Predictions of a model fitted to DFT for materials that may not exist (not first-principles results):

With ML-r2SCAN+rVV10, we obtain for La3Ni3Ag6Pb6Au4 (P-42m) a R(650 nm) of 58.4 %.